Machine-learning estimates, not calculations

[ML-r2SCAN+rVV10] Ta3AlC2 (0001) covered by CoSi2 (110): ideal work of separation (W_sep) = 4.7 J/m^2
[ML-r2SCAN+rVV10] BeO (0001)A covered by Nb5N6 (0001) (remark: this method failed a lab check: work of separation): ideal work of separation (W_sep) = 3.7 J/m^2